Estimated by a model fitted to DFT

According to ML-predicted HSE06, the B_Ge substitutional defect immediately neighbouring an extra Mn atom between lattice sites in SiGe, ordered as zinc blende (the real alloy is random) (remark: shallow levels aren't counted) has a +1/0 thermodynamic level below the CBM of 0.56 eV.
At the surrogate HSE06 level, La on Si's site next to P on Si's site in β-Si3N4 (remark: shallow levels aren't counted) shows a charge transition level (0/-2) below the conduction band minimum of 1.36 eV.